Learned estimates of DFT results (not first-principles results)

melt-quenched amorphous 43.9Al₂O₃–56.1GeO₂ (mol%)
functional: an ML model of a learned potential
volumetric mass density: 3.30 g/cm³

Ca4In7RhO16 (space group Pm)
functional: ML-HSE
ε_inf: 4.00

CaScHf2 (space group Amm2)
functional: ML-GGA-PBEsol
formation energy from the elements: 0.12 eV/atom

melt-quenched amorphous Si₀.₇Y₀.₃O₀.₉₆₄N₀.₅₉₁
functional: an ML model of a learned potential
volumetric mass density: 3.54 g/cm³

Cmcm TiSi2(021) on P-62m NaO(10-10)
functional: ML-r2SCAN+rVV10
remark: this method failed a lab check
interfacial work of separation: 2.94 J m⁻²

AgZnAlF6 (space group P-31c)
functional: ML-r²SCAN
predicted Eg: 3.03 eV

Sc₁₆O₇(310) surface (space group No. 217)
functional: ML-RPBE
energy of adsorption of HCOO (GGA-RPBE): -3.74 eV

Sc₂In₂Ga₂Se₇O₂ (space group No. 129), Inᵢ
functional: ML-r2SCAN with HSE06 band edges
remark: further charges may be stable
trap level Et − Ev (0/+): 1.53 eV